Estimates, from a fitted model

For each compound: ML-estimated polycrystalline bulk modulus [GPa]; ML-estimated heat of formation [eV/atom]; ML-estimated room-temperature thermal conductivity [W/(m K)]; ML-estimated linear thermal expansion coefficient [10⁻⁶/K]; ML-estimated Debye temperature [K]
Al0.8In0.2As 71 -0.53 12.4 4.8 348
Cs0.9Rb0.1Sb4F13 18.8 -2.49 0.77 27 197
Pt2Si5 164 -0.40 22.9 8 350
Hf2AsHF10 33.6 -3.17 1.40 13 222
Ta3O (P-6m2) 260 -1.01 14.1 7.0 311
MnAsS (P2_1/c) 57 -0.60 4.68 15 338
B28O3 219 -0.56 60 5.9 1342
K2SBr6 (Fm-3m) 16.7 -0.92 0.72 39 151
O0.9Cr0.1 11.1 -0.42 2.35 31 236
Ta2AsC 258 -0.69 27.9 7.3 416
Cd3MoSe5 35.1 -0.55 1.43 10 174
LuMo2 163 -0.03 27.1 7.2 274
Al2CoH6O10Zn3 105 -1.84 2.52 10 529
ZnTiMoC 179 -0.50 21.4 9 495
Cr2AgBiC2O9 114 -1.63 1.62 10 406
MnTiF6 (manganese hexafluorotitanate) 15.3 -3.35 2.20 20 335
Ca0.4Sr0.6YbSi4N7 174 -1.52 9.0 4.9 658
Mn3C2 203 -0.11 13.4 12 602
Al2.01SiO4.43F1.2H0.8 131 -3.19 6.6 7.4 778
ordered Cs0.5Li0.5H 12.6 -0.35 1.99 30 235
NiReH9 27.6 0.09 3.21 24 324
Cu3S3O10 46.9 -1.22 1.84 15 354
In12Se 39.2 -0.11 17.1 25 131
NiGeO3 (Pbca) 127 -1.70 6.6 9 512